## Lu₂Hf₄Ga₃N₃(310) surface [Cmcm]
ML-r2SCAN results
E_surf: 1.70 J m-2

## Mg₂Zn₃SeS₄(116) surface [I4̄m2], from the bulk band edges
ML-HSE06 results
ionization potential (IP): 6.76 eV

## In₃Am(BO₃)₄(011̄2) surface [R3̄]
an ML model of the study of adsorption in HSE06 (starting from r2SCAN's structures) results
ΔE_ads(H₂O) at the HSE06 level: -1.00 eV

## two-layer NiI₂ (bulk space group 166)
ML-r2SCAN+rVV10 results
remark: this method failed a lab check
energy per unit area required to separate the layers: 0.228 J m-2

## glassy Si₂₃.₄Mg₁₇.₅Sr₁.₇O₄₀.₂N₁₇.₂
ML-r2SCAN with HSE06's shift results
remark: a learned potential made the glass; this method failed a lab check
estimated E_Tauc: 5.11 eV

## Fd-3m ZnAl2O4(110) on R3m MoS2(0001)
ML-r2SCAN+rVV10 results
remark: this method failed a lab check
work per unit area to separate the interface into two free surfaces: 0.31 J m-2

## glassy germanium-silicon-tellurium (14 at.% Ge, 24 at.% Si and 62 at.% Te)
ML-r2SCAN with HSE06's shift results
remark: a learned potential made the glass; this method failed a lab check
estimated E_Tauc: 0.90 eV

## Hf₄Zn(010) surface [Cmce]
ML-RPBE results
RPBE Ead(OOH): 1.79 eV

## glassy Hf-Si-Al-O (cation ratio Hf:Si:Al = 61:25:14)
ML-r2SCAN+rVV10 results
remark: a learned potential made the glass
per-atom formation energy: -3.45 eV/atom

## crystalline La on amorphous Al2O3 with 7 O/nm² between them
ML-r2SCAN results
remark: a learned potential made the glass; this method failed a lab check
WF_eff: 3.12 eV

## PtSnSe [Pca2₁], Bi_Se center
ML-r2SCAN with HSE06 band edges results
remark: further charges may be stable
E(0/−) - E_VBM: 0.04 eV

## melt-quenched amorphous yttrium-tungsten-boron (73 at.% Y, 11 at.% W and 16 at.% B)
ML-r2SCAN results
remark: a learned potential made the glass
per-atom formation energy: 0.12 eV/atom